CaLa₂ZrSe₆ (P2₁/c) by ML-r2SCAN+rVV10 → effective mass of electrons 1.4 m_e
Na₂WS₄ (I4̄2m) by ML-r2SCAN+rVV10 (remark: without LO-TO splitting) → ω_max(Γ) 463 cm^-1
Fm-3m K2PtCl6(110) on R3m BaTiO3(11-20) by ML-r2SCAN+rVV10 (remark: this method failed a lab check) → ideal work of separation 0.4 J/m²
BiF₃(010) [Pnma] on LiNbO₂(0001) [P6₃/mmc] by ML-r2SCAN+rVV10 (remark: this method failed a lab check) → ideal work of separation 1.1 J/m²
BaS(100) [Fm3̄m]/ZrOS(100) [P2₁3] heterointerface by ML-r2SCAN+rVV10 with HSE06 band edges → hole barrier from the film into the substrate -0.1 eV
Mg2Ge (Fm-3m), Sb on Ge's site by ML-r2SCAN with HSE06 band edges (remark: further charges may be stable) → (1+/0) donor level above the valence band 0.5 eV
VMnNi6 (P4/mmm) by ML-r2SCAN → bulk modulus K 210 GPa
CaMg₂Nb₁₄WN₂₂ (P1̄) by ML-r2SCAN → E_f -1.2 eV/atom